Values estimated by a neural network for possibly hypothetical materials:

With ML-DFT (r2SCAN), we obtain for In3Ir7Si4 (space group C2/m) a width of hyperbolic range of 0.000 eV.
Calculations on orthorhombic Zn10Mg4La6CaGe2 (space group #71) with ML-DFT (r2SCAN) yield a width of hyperbolic range of 0.000 eV.
With ML-DFT (r2SCAN), we obtain for orthorhombic InZrMgSc (space group #47) a width of hyperbolic range of 0.000 eV.
Calculations on orthorhombic Cu6Ga7TiMg (space group #71) with ML-DFT (r2SCAN) yield a width of hyperbolic range of 0.000 eV.
Calculations on tetragonal Zn2Pd9Hf (space group #123) with ML-DFT (r2SCAN) yield a width of hyperbolic range of 0.000 eV.
With ML-DFT (r2SCAN), we obtain for tetragonal MgRuNi2N (space group #123) a width of hyperbolic range of 0.000 eV.
Calculations on tetragonal ZnGa3Sr2 (space group #123) with ML-DFT (r2SCAN) yield a width of hyperbolic range of 0.000 eV.
With ML-DFT (r2SCAN), we obtain for monoclinic Cd5Ag5Li2 (space group #12) a width of hyperbolic range of 0.000 eV.
With ML-DFT (r2SCAN), we obtain for orthorhombic Ga3AuLa4Sn2 (space group #47) a width of hyperbolic range of 0.000 eV.
Calculations on hexagonal NiLa4C2Sb (space group #187) with ML-DFT (r2SCAN) yield a width of hyperbolic range of 0.001 eV.
With ML-DFT (r2SCAN), we obtain for tetragonal Ti4Pt3MgBa2 (space group #115) a width of hyperbolic range of 0.000 eV.
With ML-DFT (r2SCAN), we obtain for orthorhombic GaAuCa3 (space group #69) a width of hyperbolic range of 0.000 eV.
With ML-DFT (r2SCAN), we obtain for tetragonal Pt3Ru2Zn3Nb8 (space group #139) a width of hyperbolic range of 0.000 eV.
With ML-DFT (r2SCAN), we obtain for monoclinic Au7Pt3Pd2BiHf2 (space group #12) a width of hyperbolic range of 0.000 eV.
With ML-r2SCAN+rVV10, we obtain for orthorhombic Bi2PdSr (space group #63) a width of hyperbolic range of 0.000 eV.
Calculations on La3ZnAl (space group Cmcm) with ML-DFT (r2SCAN) yield a width of hyperbolic range of 0.000 eV.